Surrogate-model predictions

With surrogate r²SCAN+rVV10, we obtain for a film of osmium(0001) on WSi-terminated pentatungsten trisilicide (110) (remark: this method has passed no lab check, and failed one on pairs that react) an interface separation energy of 5.08 J/m².